Estimates for ideal, clean interfaces

At the surrogate r2SCAN+rVV10 level, L12 trinickel silicide (111) on top of hexagonal YCu₅(112̄1) shows a work of interfacial separation of 3.62 J/m^2.

At the surrogate r2SCAN+rVV10 level, zircon-type gadolinium vanadate (100) on top of trigonal tin disulfide (0001) shows a work of interfacial separation of 0.34 J/m^2.

According to surrogate r2SCAN+rVV10, hexagonal rhenium(101̄0) on top of orthorhombic distrontium silicide (100) (remark: this method failed a lab check: work of separation) has a work of interfacial separation of 2.03 J/m^2.

According to surrogate r2SCAN+rVV10, L10 NbIr(100) on top of orthorhombic titanium monosilicide (110) has a work of interfacial separation of 4.54 J/m^2.

According to surrogate r2SCAN+rVV10, rhombohedral nickel carbide (112̄3) on top of α-GaGeTe(0001) (remark: this method failed a lab check: work of separation) has a work of interfacial separation of 1.1 J/m^2.

At the surrogate r2SCAN+rVV10 level, the cuprous oxide (111)/rhodium(001) interface (remark: this method failed a lab check: a work of adhesion's change between two substrates) shows a work of separation (WoS) of 2.62 J/m^2.

According to surrogate r2SCAN+rVV10, hexagonal chromium antimonide (101̄0) on top of cubic germanium telluride (100) (remark: this method failed a lab check: work of separation) has a work of interfacial separation of 0.81 J/m^2.

At the surrogate r2SCAN+rVV10 level, P63/mmc Be(0001) on P-3m1 PtSe2(0001) shows a work of interfacial separation of 0.5 J/m^2.

According to surrogate r2SCAN+rVV10, P2/c InTaO4(110) on Ibam SiS2(010) has a work of interfacial separation of 0.35 J/m^2.

According to surrogate r2SCAN+rVV10, R-3m PtCoO2(11-20) on Cmcm Nb2B3(010) has a work of interfacial separation of 3.93 J/m^2.

At the surrogate r2SCAN+rVV10 level, hexagonal lanthanum(0001) on top of orthorhombic chromium monoboride (111) shows a work of interfacial separation of 3.14 J/m^2.

According to surrogate r2SCAN+rVV10, hexagonal molybdenum monocarbide (112̄0) on top of rutile ruthenium dioxide (100) has a work of interfacial separation of 3.3 J/m^2.